Estimated by a model fitted to DFT

* Fm-3m Pb(111) on Pbcn Mo2C(101): ML-r2SCAN+rVV10 work of separation (WoS) 2.4 J/m^2